Machine-learning estimates, not calculations

Crystal & Method & Remark & Work of separation [J/m2] \\
\hline
hexagonal NiSb (10-10)/tetragonal BaCu2O2 (100) & estimated r²SCAN+rVV10 & this method failed a lab check: work of separation & 0.87 \\